Values estimated by a neural network for known or invented materials.

tetragonal ordered Ti1.5Hf2.5Ir in P4/mmm, #123 by ML-DFT-r2SCAN -> bulk elastic modulus 138 GPa
orthorhombic CaAl2C3 in Pbcn, #60 by ML-r2SCAN+rVV10 -> bulk elastic modulus 135 GPa
NiAl2O3(O2) in P21/c by ML-r2SCAN+U -> bulk elastic modulus 224 GPa
Mn2RhO5 in C2/c by ML-DFT-r2SCAN -> bulk elastic modulus 193 GPa